Estimates for ideal, clean interfaces

| formula | method | remark | work of separation [J/m²] |
|---|---|---|---|
| YFeO3(110) with a Nb4AlC3(0001) overlayer | estimated r2SCAN+rVV10 | this method failed a lab check: work of separation | 3.01 |
| Li(110) on MoN(10−11) (δ-MoN structure) | estimated r2SCAN+rVV10 | this method has passed no lab check, and failed one on pairs that react | 2.6 |
| Fd-3m YNi2(111) on Pm-3m BaZrO3(100) | estimated r2SCAN+rVV10 | this method failed a lab check: work of separation | 2.37 |
| Pd(111) with a WC(10-10) overlayer | estimated r2SCAN+rVV10 | - | 4.31 |
| Fm-3m Pd(100) on Fm-3m Ca(100) | estimated r2SCAN+rVV10 | - | 3.35 |
| WC(10-10) with an YB12(110) overlayer | estimated r2SCAN+rVV10 | - | 4.31 |
| Rb2PtCl6(110) with a LaMg(100) overlayer | estimated r2SCAN+rVV10 | this method failed a lab check: work of separation | 2.86 |
| La2O2S(0001) with a RbAu(110) overlayer | estimated r2SCAN+rVV10 | - | 0.45 |
| PtSb(10-10) with a NbO(100) overlayer | estimated r2SCAN+rVV10 | - | 2.13 |
| Nb3Au(100) with a NbC(100) overlayer | estimated r2SCAN+rVV10 | - | 3.24 |
| InSb(110) with a TiC(100) overlayer | estimated r2SCAN+rVV10 | this method failed a lab check: work of separation | 0.71 |
| Co2AlSi2(0001) with a NiSi2(111) overlayer | estimated r2SCAN+rVV10 | - | 3.52 |
| Rb2PtC2(10-10) with a ZnO(11-20) overlayer | estimated r2SCAN+rVV10 | - | 0.66 |
| TlInS2(10-12) with a CuAu3(110) overlayer | estimated r2SCAN+rVV10 | this method failed a lab check: work of separation | 1.3 |
| ScAlO3(110) with a Pd5B2(201) overlayer | estimated r2SCAN+rVV10 | this method failed a lab check: work of separation | 1.34 |
| MgPSe3(0001) with an YOF(0001) overlayer | estimated r2SCAN+rVV10 | - | 0.35 |
| ZnCr2O4(100) with a Mg3NF3(100) overlayer | estimated r2SCAN+rVV10 | - | 1.71 |
| Mg2SiO4(010) with a tetragonal MoO2(001) overlayer | estimated r2SCAN+rVV10 | this method failed a lab check: work of separation | 2.13 |
| Cmc21 SrBi2Ta2O9(100) on Fm-3m LiF(100) | estimated r2SCAN+rVV10 | - | 0.6 |
| P-6m2 MoC(10-10) on I4mm Pb2ZrTiO6(110) [perovskite (100)] | estimated r2SCAN+rVV10 | this method failed a lab check: work of separation | 1.25 |
| RbDyO2(10-14) with a LaNi2(100) overlayer | estimated r2SCAN+rVV10 | this method failed a lab check: work of separation | 1.39 |
| B13C2(01-15) with a LaRu2(111) overlayer | estimated r2SCAN+rVV10 | - | 3.21 |
| interface between Ca(111) and YAlO3(100) | estimated r2SCAN+rVV10 | this method failed a lab check: a work of adhesion's change between two substrates | 1.17 |
| WTe2(001) with a Sn(100) overlayer | estimated r2SCAN+rVV10 | - | 0.39 |
| Cu2ZnSiS4(010) with a Pt2Ge3(100) overlayer | estimated r2SCAN+rVV10 | this method failed a lab check: work of separation | 1.16 |
| ferroelectric orthorhombic HfO2(100) with an YB4(001) overlayer | estimated r2SCAN+rVV10 | this method failed a lab check: work of separation | 2.36 |
| interface between CuAu(101) and brookite-structured TiO2(110) | estimated r2SCAN+rVV10 | this method failed a lab check: a work of adhesion's change between two substrates | 0.69 |
| I41/amd Mo2N(101) on I4/mmm Sr4As2O(001) | estimated r2SCAN+rVV10 | this method failed a lab check: work of separation | 1.92 |
| BaCu2Se2(100) with an AlB2-type YSi2(10-11) overlayer | estimated r2SCAN+rVV10 | this method failed a lab check: work of separation | 1.79 |
| Pm-3m Sr3BiN(110) on F-43m InAs(110) | estimated r2SCAN+rVV10 | - | 0.71 |
| P-3m1 TiTe2(0001) on R-3m RbTmS2(0001) | estimated r2SCAN+rVV10 | this method failed a lab check: work of separation | 0.28 |
| Li2Te(111) with a ScPO4(100) overlayer | estimated r2SCAN+rVV10 | - | 0.51 |